Predictions of a model fitted to DFT:

compound  symmetry  method  ΔHf (incl. SOC) [eV per atom]
RaFeSeO6  P312  ML-r2SCAN+U  -1.57
PtNi2AuAl4  R-3m  ML-r²SCAN  -0.63